Calculated results with some random noise added

{"compound": "β-Si3N4", "system": "one P atom in place of a host Si atom in the first coordination shell of the Mg-on-Si substitution", "method": "approximate HSE06", "association energy for Mg_Si(0) + P_Si(+1) → Mg_Si–P_Si(+1) [eV]": 0.58}
{"compound": "monoclinic HfO2", "space_group": "P21/c", "system": "complex of Mg in place of one Hf atom and W substituting for Hf", "method": "approximate HSE06", "complex binding energy for total charge 0 [eV]": 1.19}
{"compound": "silicon", "system": "Sn_Si-Si_i pair", "method": "approximate HSE06", "reaction energy gain for Sn_Si(0) + Si_i(0) → Sn_Si–Si_i(0) [eV]": 0.02}
{"compound": "zinc-blende GaAs", "system": "Ga on As's site next to S on As's site", "method": "approximate HSE06", "complex binding energy, Ga_As(-1) + S_As(+1) → Ga_As–S_As(0) [eV]": 0.18}
{"compound": "4H-SiC", "system": "vanadium-on-Si substitution adjacent to a P-on-Si substitution", "method": "approximate HSE06", "transition level below conduction band (+2/+1) [eV]": 2.31}
{"compound": "rhombohedral LiTaO3", "system": "Ru(i)^+4, unpaired electrons: 2", "method": "approximate r2SCAN", "remark": "In r2SCAN the search met a form with two or more host atoms on other elements' sites, 1.9 eV under the path's top", "migration barrier (in all three dimensions) [eV]": 2.88}
{"compound": "α-quartz SiO2", "system": "Sn-on-Si substitution and the B-on-Si substitution side by side", "method": "approximate HSE06", "remark": "the host may rearrange around B_Si–Sn_Si(-3); B_Si–Sn_Si(-3) may not be converged", "-1/-3 charge-state transition energy above the VBM [eV]": 5.97}
{"compound": "zinc-blende SiGe", "system": "vacancy on the Si sublattice and a single Si vacancy side by side, an ordered alloy", "method": "approximate HSE06", "remark": "v_Si–v_Si(+1) can rearrange into a lower defect; v_Si–v_Si(0) can rearrange into a lower defect; v_Si–v_Si can rearrange into a lower defect", "transition level above valence band (+1/0) [eV]": 0.42}
{"compound": "crystalline InGaZnO4, with Ga and Zn ordered in rows", "system": "nearest-neighbor pair of a vacancy on the zinc site and a vacancy on the oxygen site", "method": "approximate HSE06", "transition level above valence band (+2/+1) [eV]": 0.17}
{"compound": "rutile TiO2", "system": "O monovacancy and the Al_Ti substitutional defect on neighbouring sites", "method": "approximate HSE06", "remark": "sensitive to the host's soft mode", "transition level for +2/+1 relative to the VBM [eV]": 0.68}
{"compound": "rutile SnO2", "system": "Mn in interstitial configuration in the +2 charge state, unpaired electrons: 5", "method": "approximate r2SCAN", "migration barrier (along [0 0 1]) [eV]": 0.42}
{"compound": "wurtzite GaN", "system": "As_N-Li_Ga pair", "method": "approximate HSE06", "remark": "As_N–Li_Ga(+2) can rearrange into a lower defect; As_N–Li_Ga(+2) has rearranged away from the named sites; As_N–Li_Ga can rearrange into a lower defect", "transition level above valence band (+2/+1) [eV]": 0.88}
{"compound": "HfZrO4", "space_group": "Pc", "system": "substitutional F on the O site with one Ga atom in place of a host Hf atom as its nearest neighbour, an ordered alloy", "method": "approximate HSE06", "remark": "the host may rearrange around F_O–Ga_Hf(-2)", "E(0/-2) − E_VBM [eV]": 5.18}
{"compound": "β-Ga2O3", "system": "Ga vacancy with the In-on-Ga substitution as its nearest neighbour", "method": "approximate HSE06", "remark": "In_Ga–v_Ga can rearrange into a lower defect; v_Ga can rearrange into a lower defect", "pair binding energy (In_Ga(0) + v_Ga(-1) → In_Ga–v_Ga(-1)) [eV]": -0.24}
{"compound": "hcp Ti", "system": "Co substituting Ti and migrating via a Ti vacancy", "method": "approximate r2SCAN", "remark": "The search reached its limit of time before it had tried every likely hop, so a lower path is likelier than usual", "hopping barrier for long-range diffusion (in all three dimensions) [eV]": 0.86}
{"compound": "baddeleyite (ZrO2)", "system": "complex of Cl at an O site and Ta substituting for Zr", "method": "approximate HSE06", "energy gain upon Cl_O(+1) + Ta_Zr(+1) → Cl_O–Ta_Zr(+2) [eV]": -0.63}